README: all listed values are machine-learned estimates of what the stated method would give and should not be cited as calculations or measurements. Some random noise has been added.

System: a single Sb atom replacing Si at the interface that SiGe(110) forms with Y3Si5 (remark: an idealized interface); functional: surrogate r2SCAN; dopant segregation energy (best interface site relative to the semiconductor interior, negative if the interface is preferred): -1.33 eV.
The predicted solute segregation energy (energy with the dopant at its preferred interface site less that with it in the semiconductor) for an extra Cr atom between lattice sites at the Ru (hcp)/Si(110) interface (remark: an idealized interface), using surrogate r2SCAN, is -2.4 eV.
The value we adopt for the surrogate r2SCAN dopant segregation energy of S on a host lattice site where HfGe meets Si(110) (remark: an idealized interface) is about -3.25 eV.
Density functional theory with surrogate r2SCAN puts the interfacial segregation energy for the Ni3Si/SiGe(100) heterointerface hosting the Bi_Si substitutional defect (remark: an idealized interface) at -1.0 eV.
This section concerns substitutional As at the interface between CoSi and SiGe(100) (remark: an idealized interface), whose interfacial segregation energy in surrogate r2SCAN is -0.67 eV.
The short answer is that the surrogate r2SCAN dopant segregation energy (best interface site relative to the semiconductor interior, negative if the interface is preferred) for Ta at an interstitial site at the interface of Si(100) with an overlayer of Sc5Sn3 (remark: an idealized interface) is about -2.4 eV.
The surrogate r2SCAN result for the best-site segregation energy of one Zr atom in an interstitial position located at the Si(100)/Tl (hcp) boundary (remark: an idealized interface) is -1.67 eV.
As for the N-on-Ge substitution placed at the PdIn-on-Ge(100) interface (remark: an idealized interface), the segregation energy (final minus initial energy as the dopant leaves the semiconductor interior for the best interface site) with surrogate r2SCAN comes out at -1.9 eV.
